CaAg2SnSe3S in Cm
functional: ML-r²SCAN+rVV10
CBM effective mass: 0.21 m₀

Ti2Fe3Sn in P63/mmc
functional: ML-r²SCAN
plasma energy: 2.6 eV